Output of a DFT surrogate for known or invented materials (not first-principles results).

With ML-r2SCAN+U shifted to the HSE06 gap, we obtain for MgMnO(VO4) (space group Cc, monoclinic) an optical absorption edge at 10 μm⁻¹ (direct transitions only) of 3.57 eV.

With ML-r2SCAN+rVV10 shifted to the HSE06 gap, we obtain for RbScO2 (space group R-3m, rhombohedral) an optical absorption edge at 10 μm⁻¹ (direct transitions only) of 5.77 eV.

Calculations on La6Al6GaBiSe20 (space group R3, rhombohedral) with ML-r2SCAN+rVV10 shifted to the HSE06 gap yield an optical absorption edge at 10 μm⁻¹ (direct transitions only) of 3.00 eV.

With ML-r2SCAN+rVV10 shifted to the HSE06 gap, we obtain for C12H7SrF2O7 (space group Cc, monoclinic) an optical absorption edge at 10 μm⁻¹ (direct transitions only) of 4.22 eV.

With ML-r2SCAN shifted to the HSE06 gap, we obtain for Rb2Zr(BrO3)6 (space group R-3, rhombohedral) an optical absorption edge at 10 μm⁻¹ (direct transitions only) of 5.64 eV.

Calculations on RbZn4P3 (space group P4/mmm, tetragonal) with ML-r2SCAN+rVV10 shifted to the HSE06 gap yield an optical absorption edge at 10 μm⁻¹ (direct transitions only) of 3.13 eV.

With ML-r2SCAN+rVV10 shifted to the HSE06 gap, we obtain for Cu14Br10CsN3Pt (space group C2/c, monoclinic) an optical absorption edge at 10 μm⁻¹ (direct transitions only) of 2.36 eV.

With ML-r2SCAN shifted to the HSE06 gap, we obtain for Ca3YP3 (space group P213, cubic) an optical absorption edge at 10 μm⁻¹ (direct transitions only) of 2.34 eV.